Estimated by a model fitted to DFT

| compound | theory | remark | work of separation W_sep [J m-2] |
|---|---|---|---|
| zinc-blende AlSb(110) on top of orthorhombic YFeO3(001) | ML-estimated r2SCAN+rVV10 | - | 1.35 |
| Fd-3m NdMg2(111) on Pnma YCrO3(110) | ML-estimated r2SCAN+rVV10 | this method failed a lab check: work of separation | 2.4 |
| Fm-3m Al(111) on Fm-3m Rb2O(100) | ML-estimated r2SCAN+rVV10 | this method failed a lab check: work of separation | 0.38 |
| P63/mmc Ru(10-11) on Pm-3m HfIr3(111) | ML-estimated r2SCAN+rVV10 | - | 5.85 |
| orthorhombic ZrPtGe(100) on top of tetragonal Ga2AsP(100) [zincblende (110)] | ML-estimated r2SCAN+rVV10 | this method failed a lab check: work of separation | 2.61 |
| Fd-3m LaRh2(110) on Fd-3m C(110) | ML-estimated r2SCAN+rVV10 | this method failed a lab check: work of separation | 4.01 |
| rhombohedral MoB2-structured MoB2(01−12)–TiAl(101) interface | ML-estimated r2SCAN+rVV10 | this method has passed no lab check, and failed one on pairs that react | 3.92 |
| Fm-3m TiN(100) on Pm-3m PrHg(110) | ML-estimated r2SCAN+rVV10 | - | 1.41 |
| Pnma HfSi(001) on F-43m CuI(110) | ML-estimated r2SCAN+rVV10 | this method failed a lab check: work of separation | 1.09 |
| orthorhombic FeAl6(001) on top of orthorhombic Ta5B6(010) | ML-estimated r2SCAN+rVV10 | - | 4 |
| hexagonal WN(10-10) on top of cubic CaS(100) | ML-estimated r2SCAN+rVV10 | this method failed a lab check: work of separation | 0.49 |
| I4/mmm Pt2Si(100) on Cmc21 Sr2Nb2O7(010) | ML-estimated r2SCAN+rVV10 | this method failed a lab check: work of separation | 0.97 |
| hexagonal Nb5N6(0001) on top of cubic TbHg(110) | ML-estimated r2SCAN+rVV10 | - | 2.54 |
| Fm-3m Pt(110) on Fm-3m ScAs(100) | ML-estimated r2SCAN+rVV10 | - | 3.24 |
| C2/m Nb2Se(001) on I41/amd ScVO4(101) | ML-estimated r2SCAN+rVV10 | this method failed a lab check: work of separation | 1.01 |
| tetragonal SnF4(001) on top of cubic BaSnO3(100) | ML-estimated r2SCAN+rVV10 | - | 0.41 |